Estimated by a model fitted to DFT

surrogate r2SCAN+rVV10 gives KPrO₂ (101̄4) [R3̄m] on ZnS (110) [F4̄3m] a work of separation of 0.59 J/m².